Machine-learning estimates for materials that may not exist (not calculations):

formula	symmetry	theory	result
KGdSn2O6	C2/c	ML-r2SCAN and HSE06	high-frequency dielectric constant ε_∞ 3.17
gadolinium oxysulphide	P-3m1	ML-r²SCAN	high-frequency dielectric constant ε_∞ 4.93
LaIn(CrO3)2	C2/c	ML-HSE	high-frequency dielectric constant ε_∞ 4.46
LaNpN3	Pnma	ML-HSE	high-frequency dielectric constant ε_∞ 9.2
V2UGe2O11	P-1	ML-r²SCAN	high-frequency dielectric constant ε_∞ (r2SCAN) 5.15
AlGeSbO6	P4_2nm	ML-r²SCAN	high-frequency dielectric constant ε_∞ (r2SCAN) 3.80
WS2O6	P2_1/c	ML-HSE	high-frequency dielectric constant ε_∞ 3.71
SnTi3O8	P2	ML-r²SCAN	high-frequency dielectric constant ε_∞ (r2SCAN) 5.82
Zr2Ni2GaSb	R3m	ML-r²SCAN	high-frequency dielectric constant ε_∞ 20.3
Mg2NaF5	C2/m	ML-HSE	high-frequency dielectric constant ε_∞ 1.86
MnSr3O5	C2/c	ML-r2SCAN+U and HSE06	high-frequency dielectric constant ε_∞ 4.14
Mn2Zn4K2Si4O15	Imm2	ML-HSE	high-frequency dielectric constant ε_∞ 2.68